Approximate values from a learned model for known or invented materials (not calculations)

* In3Mg2Sn2 (space group C2/m, monoclinic): ML-r²SCAN cohesive energy 2.47 eV/atom
* Ni5RhSi2Ta (space group R-3m, rhombohedral): ML-r²SCAN cohesive energy 5.59 eV/atom
* Ag2NaO4Ta (space group I-42m, tetragonal): ML-r²SCAN cohesive energy 4.95 eV/atom
* AuCrTe2 (space group R-3m, rhombohedral): ML-r2SCAN+rVV10 cohesive energy 3.36 eV/atom